{"compound": "rock-salt indium monotelluride (111) with a tetragonal silver indium sulfide (101) overlayer", "method": "ML-r2SCAN+rVV10", "d_min (film–substrate) [angstrom]": 2.6}
{"compound": "P21 Te2O5(100) on P63/mmc Ti3AlC2(0001)", "method": "ML-r2SCAN+rVV10", "d_min (film–substrate) [angstrom]": 1.9}
{"compound": "hexagonal beryllium oxide (11-20) with a trigonal tin diselenide (0001) overlayer", "method": "ML-r2SCAN+rVV10", "d_min (film–substrate) [angstrom]": 3.1}
{"compound": "scheelite-type hafnium germanate (112) with a rhombohedral bismuth selenide (0001) overlayer, fit 4", "method": "ML-r2SCAN+rVV10", "d_min (film–substrate) [angstrom]": 2.7}
{"compound": "P42/mnm ZnF2(100) on I-42d CuInSe2(101)", "method": "ML-r2SCAN+rVV10", "d_min (film–substrate) [angstrom]": 2.2}
{"compound": "tetragonal tin dioxide (110) with a rhombohedral RbTbS2(10-14) overlayer", "method": "ML-r2SCAN+rVV10", "d_min (film–substrate) [angstrom]": 2.3}
{"compound": "Pm-3m Ti3AlN(100) on P213 ZrOS(110)", "method": "ML-r2SCAN+rVV10", "d_min (film–substrate) [angstrom]": 2.1}
{"compound": "orthorhombic lithium triborate (100) with a tetragonal BST50(110) [perovskite (100)] overlayer", "method": "ML-r2SCAN+rVV10", "d_min (film–substrate) [angstrom]": 1.5}
{"compound": "cubic lithium sulfide (111) with a body-centered tetragonal indium(001) overlayer", "method": "ML-r2SCAN+rVV10", "d_min (film–substrate) [angstrom]": 2.9}
{"compound": "cubic rubidium hexachloroplatinate (110) with a monoclinic Y2MoO6(010) overlayer", "method": "ML-r2SCAN+rVV10", "d_min (film–substrate) [angstrom]": 2.6}
{"compound": "fcc rhodium(100) with a 1T-PdTe2(0001) overlayer", "method": "ML-r2SCAN+rVV10", "d_min (film–substrate) [angstrom]": 2.6}
{"compound": "I4/mmm Ba4As2O(101) on Fm-3m TiN(100)", "method": "ML-r2SCAN+rVV10", "d_min (film–substrate) [angstrom]": 2.4}
{"compound": "β-K2SO4(001) with a zinc-blende beryllium telluride (110) overlayer", "method": "ML-r2SCAN+rVV10", "d_min (film–substrate) [angstrom]": 1.8}
{"compound": "I4/mmm KAgO(101) on P63mc BeO(0001)A", "method": "ML-r2SCAN+rVV10", "d_min (film–substrate) [angstrom]": 1.6}
{"compound": "Fm-3m Ag(111) on P63mc PbI2(0001) [4H polytype], fit 2", "method": "ML-r2SCAN+rVV10", "d_min (film–substrate) [angstrom]": 3.1}
{"compound": "fluorite-type nickel disilicide (111) with a MoSi2-type TaNi2(110) overlayer", "method": "ML-r2SCAN+rVV10", "d_min (film–substrate) [angstrom]": 2.2}
{"compound": "P42/mnm GeO2(110) on Cmc21 SrBi2Ta2O9(100)", "method": "ML-r2SCAN+rVV10", "d_min (film–substrate) [angstrom]": 1.9}
{"compound": "tetragonal InGaP2(100) [zincblende (110)] with a monoclinic Pt5Se4(001) overlayer", "method": "ML-r2SCAN+rVV10", "d_min (film–substrate) [angstrom]": 2.3}
{"compound": "hexagonal zinc(0001) with an α2-Ti3Al(0001) overlayer", "method": "ML-r2SCAN+rVV10", "d_min (film–substrate) [angstrom]": 2.6}
{"compound": "monoclinic gallium telluride (20-1) with a cubic titanium cobalt antimonide (110) overlayer", "method": "ML-r2SCAN+rVV10", "d_min (film–substrate) [angstrom]": 2.5}
{"compound": "cubic zinc aluminate (100) with a tetragonal barium tungstate (001) overlayer", "method": "ML-r2SCAN+rVV10", "d_min (film–substrate) [angstrom]": 1.9}
{"compound": "cubic germanium(111) with a cubic YPd3(100) overlayer, fit 4", "method": "ML-r2SCAN+rVV10", "d_min (film–substrate) [angstrom]": 2.4}
{"compound": "monoclinic tantalum diantimonide (10-1) with a hexagonal hafnium(10-11) overlayer", "method": "ML-r2SCAN+rVV10", "d_min (film–substrate) [angstrom]": 2.7}
{"compound": "indium(III) telluride (001) (I4_1/amd) with an antiperovskite K3OI(100) overlayer", "method": "ML-r2SCAN+rVV10", "d_min (film–substrate) [angstrom]": 2.0}